Approximate values from a learned model for possibly hypothetical materials.

Calculations on a Cu(100) contact on NaF(100), lattice match 2 with ML-r2SCAN+rVV10 with HSE06 band edges (remark: this method failed a lab check) yield a ΦBn of 3.78 eV.
Calculations on SrRuAs₂ in C2/m, monoclinic with ML-r²SCAN yield a modulus of rigidity of 37.4 GPa.
With ML-r2SCAN+rVV10 with HSE06 band edges, we obtain for Bi(0001) on ZnGa2O4(001) (spinel structure) a ΦBn of 1.04 eV.
With ML-r2SCAN+rVV10, we obtain for Ba₂PdAs₂ in C2/m, monoclinic a modulus of rigidity of 26.2 GPa.
With ML-r²SCAN, we obtain for Ca₉GePd₄Pb₆ in I4mm, tetragonal an electrical resistivity at 300 K of 60 μΩ·cm.
Calculations on amorphous Se₇₇Sb₁₉Al₄ with ML-r2SCAN+rVV10 (remark: a learned potential made the glass) yield a ρ of 4.71 g/cm^3.
With ML-r²SCAN, we obtain for the SiO₂–GaNb interface (remark: a learned potential made the glass; this method failed a lab check) a Φm,eff of 4.33 eV.
Calculations on Si₁₆H₁₁CdIN₂O in P-1, triclinic with ML-HSE06 yield a predicted E_gap of 2.22 eV.